Values estimated by a neural network for possibly hypothetical materials (not first-principles results)

Calculations on a V_S^{0} center in AgSbS3 (space group P42/mnm) (S-rich limit) with ML-DFT (r2SCAN) yield a ΔEf of 0.41 eV. With ML-hybrid DFT (HSE06), we obtain for amorphous Sb56Ge29S15 (remark: a learned potential made the glass) a predicted Eg excluding tail states of 1.27 eV. Calculations on rubidium carbonate (Rb2CO3) (space group Cm) with ML-DFT (r2SCAN) (remark: without LO-TO splitting) yield a highest optical phonon frequency at Γ of 1443 1/cm. Calculations on HfTiBe2Se6 (space group C2/m) with ML-DFT (r2SCAN) (remark: without LO-TO splitting) yield a highest optical phonon frequency at Γ of 518 1/cm. With ML-r²SCAN+rVV10, we obtain for a Cu(001)/CaF2(110) stack (remark: this method failed a lab check) a reversible work per unit area to separate the interface into two free surfaces of 0.53 J/m². With ML-DFT (r2SCAN), we obtain for La2NiSb2 (space group P63/mmc) a ΔHf of -1.19 eV/atom. Calculations on Al2SiS(120) surface (space group Pna21) with ML-r²SCAN+rVV10 yield an ionisation energy of 5.07 eV. Calculations on Ta2Se on In2AsP(001) with ML-r²SCAN with HSE06 band edges (remark: this method failed a lab check) yield a Schottky barrier height for electrons of -0.09 eV.